The following values are all machine-learning estimates of the named functional's results, rather than calculations or measurements. Some random noise has been added.

For manganese at an interstitial site next to nitrogen at an interstitial site in theta-Al₂O₃, the pair binding energy (positive means attraction) for neutral defects at the ML-HSE06 hybrid DFT level of theory is 5.9 eV.
The ML-HSE06 hybrid DFT data give the pair binding energy (neutral defects, > 0 is attractive) for the Ru–Hf complex (Ru(W)–Hf(i)) in 2H-WSe2 (P6_3/mmc) as 1.9 eV.
The ML-HSE06 hybrid DFT functional places the binding energy (positive if they attract) (between neutral defects) for a complex of a Se atom occupying an O lattice site and a F atom occupying an O lattice site (SeO–FO) in baddeleyite (ZrO2) at about 0.5 eV.
Checked the ML-HSE06 hybrid DFT binding energy (positive if they attract) (between neutral defects) for a complex of a vanadium-on-W substitution and a vanadium-on-W substitution in 2H-WSe2 (P6_3/mmc) and got 0.2 eV.
Density functional theory with ML-HSE06 hybrid DFT puts the binding energy (positive if they attract) (between neutral defects) for a defect pair of the fluorine interstitial and the zinc interstitial in zinc-blende gallium antimonide (F-43m, cubic) at 1.24 eV.
The ML-HSE06 hybrid DFT value of the pair binding energy (positive if bound) for neutral defects for an yttrium–silicon defect pair (Y_Mo–Si_S) in 2H-MoS2 (#194) is about 0.3 eV.
Here the binding energy (neutral pair from neutral constituents, positive if bound) for interstitial B next to interstitial Co in HfZrO4 (Pc, an ordered alloy) is given by ML-HSE06 hybrid DFT as 0.0 eV.
